None of the values below was calculated or measured; each is a machine-learned estimate of what the named method would yield. Some random noise has been added.

Property: relaxed separation energy per unit area; system: the Pd (001)/Si₃N₄ (0001) (β-silicon nitride structure) junction incorporating 8.0 atoms of P per square nanometre (remark: this method failed its lab check); surrogate r2SCAN+rVV10 value: 1.27 J/m^2.
Surrogate r2SCAN minimum segregation energy (interface minus semiconductor interior, at the most favourable site) for interstitial Mn located at the SiGe (110)/Mg boundary (remark: an idealized interface): -1.2 eV.
For a Mn interstitial defect complexed with a Na interstitial defect (Mn_i–Na_i) in cassiterite (SnO2), we find the surrogate HSE06 association energy for neutral pair from neutral constituents (isolated defects minus complex) to be 0.67 eV.
Result for a defect pair of selenium at a substitutional site and tantalum at a substitutional site in Si, surrogate HSE06 level, association energy (energy released on pairing) for neutral pair from neutral constituents: about 0.84 eV.
Using surrogate HSE06, we find that the stepwise interstitial binding energy for one H atom in an interstitial position held at a monovacancy with four Ga substituted in its first shell in diamond-cubic germanium (remark: all defects neutral) is 2.2 eV.
In surrogate HSE06, the pair binding energy (energy cost of separating the pair) for neutral pair from neutral constituents associated with Au on Si's site next to Be on Si's site in diamond cubic Si (Fd-3m) is 1.1 eV.
Modelling the Ge-on-Si substitution at the interface of Si (110) with an overlayer of IrSi (MnP type) (remark: an idealized interface) with surrogate r2SCAN, one finds that the segregation energy per atom (most stable interface position minus a position inside the semiconductor) is about -0.07 eV.
Note on the Ba (110)/Sc₂O₃ (110) (bixbyite type) junction incorporating 9.5e14 atoms/cm² of Zr (remark: not checked against measurements): relaxed work of separation with surrogate r2SCAN is about 1.35 J/m^2.
For a system consisting of the interface between Ba (110) and MgSiN₂ (100) (β-NaFeO2 type) containing 6.2e14 atoms/cm² of H (remark: this method failed its lab check), the surrogate r2SCAN+rVV10 relaxed work of separation (impurity left on the energetically preferred surface) is 1.78 J/m^2.
Here the pair binding energy for neutral defects (energy cost of separating the pair) for Hf on N's site next to interstitial S in Si2N2O (Cmc21) is given by surrogate HSE06 as 3.46 eV.
Surrogate r2SCAN puts the minimum segregation energy (interface minus semiconductor interior, at the most favourable site) for Au at an interstitial site at an interface site in the ZrGe (FeB type)/SiGe (001) stack (remark: an idealized interface) at about -2.6 eV.
